Every entry in this file is a machine-learned estimate of what the listed functional would return, not a calculated or measured result. Some random noise has been added.

For the relaxed film-substrate work of separation of the Ir(111)/rutile-type TiO2(101) junction incorporating O at a coverage of 0.20 ML (remark: not checked against measurements), ML-r2SCAN yields 0.49 J/m2.
Property: segregation energy; system: C substituting for Si where Ni2B meets Si(111) (remark: an idealized interface); ML-r2SCAN value: -0.6 eV.
For Zn substituting for Si where Hf5Ga3 meets SiGe(110) (remark: an idealized interface), the dopant segregation energy (best interface site relative to the semiconductor interior, negative if the interface is preferred) at the ML-r2SCAN level of theory is about -1.4 eV.
With the ML-HSE06 functional, the neutral-pair binding energy for Co at a site normally held by Ge paired with Y substituting for Si at nearest-neighbour distance in SiGe, ordered as zinc blende (the real alloy is random) works out to about 2.0 eV.
If you need the interfacial segregation energy (energy at the preferred interface site, taking the semiconductor interior as zero) for C substituting for Ge at the plane of contact between Zr5Ge3 and Ge(110) (remark: an idealized interface), ML-r2SCAN gives -2.01 eV.
The ML-HSE06 value of the pair binding energy (neutral charge states, negative if unbound) for Hf occupying one Ge site and the Fe interstitial side by side in germanium is about 1.2 eV.
With exchange and correlation described by ML-HSE06, the pairing energy (isolated neutral defects minus neutral pair, positive if bound) for Te occupying one O site directly beside a single Si atom replacing O in rutile TiO2 is about -0.9 eV.
This section concerns a single Ag interstitial and Ta on a host lattice site on neighbouring sites in Ge (remark: all defects neutral), whose pairwise binding energy in ML-HSE06 is 0.8 eV.
For the nearest-neighbour pair of one Bi atom in place of a host O atom and a single C interstitial in BeO, the ML-HSE06 neutral-pair binding energy is 1.7 eV.
The neutral-pair binding energy (positive when the pair is more stable than its separate neutral parts) obtained with ML-HSE06 for a pair of adjacent defects in zinc-blende CdTe comprising the S_Te substitutional defect and one Sb atom in place of a host Te atom is about 0.2 eV.
Turning to the Ru(0001)/rutile-type OsO2(110) junction incorporating F impurities at 3.3e14 cm⁻² (remark: this method has passed no lab check, and failed one on pairs that react), the ML-r2SCAN+rVV10 relaxed adhesion energy (work per area to split the interface, minimized over which surface keeps the impurity) amounts to 1.5 J/m2.
